ML-r2SCAN+rVV10 with HSE06 band edges gives a cubic InSb (110)/cubic Si (100) heterostructure, fit 3 a conduction-band edge of InSb above that of Si of -0.73 eV.
ML-r2SCAN+rVV10 with HSE06 band edges gives a hexagonal KSnAs (10-10)/orthorhombic CaZrO3 (010) heterostructure a conduction-band edge of KSnAs above that of CaZrO3 of -0.75 eV.
ML-r2SCAN+rVV10 with HSE06 band edges predicts that a cubic SrF2 (110)/SiC (111)B (F-43m) heterostructure, fit 3 has a conduction-band edge of SrF2 above that of SiC of 1.32 eV.
ML-r2SCAN+rVV10 with HSE06 band edges gives R3m InSe(0001) on Pca21 Bi2MoO6(100) a conduction-band edge of InSe above that of Bi2MoO6 of -0.01 eV.
ML-r2SCAN+rVV10 with HSE06 band edges gives a monoclinic Zn2V2O7 (021)/hexagonal SrCuAs (10-10) heterostructure a conduction-band edge of Zn2V2O7 above that of SrCuAs of -0.53 eV.
ML-r2SCAN+rVV10 with HSE06 band edges gives a rock-salt KI (100)/rhombohedral RbHoSe2 (0001) heterostructure (remark: 4f levels left out) a conduction-band edge of KI above that of RbHoSe2 of -0.98 eV.
ML-r2SCAN+rVV10 with HSE06 band edges predicts that P-4m2 HgCdTe2(100) [zincblende (110)] on P213 FeSi(110) has a conduction-band edge of HgCdTe2 above that of FeSi of -1.16 eV.
ML-r2SCAN+rVV10 with HSE06 band edges predicts that a rhombohedral CdCN2 (01-12)/tetragonal Cu2HgSiTe4 (001) heterostructure has a conduction-band edge of CdCN2 above that of Cu2HgSiTe4 of 1.71 eV.
ML-r2SCAN+rVV10 with HSE06 band edges gives an apatite Ca5P3O12F (11-20)/cubic SiC2N4 (111) heterostructure a conduction-band edge of Ca5P3O12F above that of SiC2N4 of 1.04 eV.
ML-r2SCAN+rVV10 with HSE06 band edges predicts that a rhombohedral CaSnF6 (01-12)/rhombohedral CaCN2 (01-12) heterostructure has a conduction-band edge of CaSnF6 above that of CaCN2 of -1.92 eV.
ML-r2SCAN+rVV10 with HSE06 band edges predicts that P42/mnm SnO2(100) on Fd-3m Ge(111) has a conduction-band edge of SnO2 above that of Ge of -0.99 eV.
ML-r2SCAN+rVV10 with HSE06 band edges gives a cubic NaCl (110)/orthorhombic LiC (011) heterostructure a conduction-band edge of NaCl above that of LiC of 0.87 eV.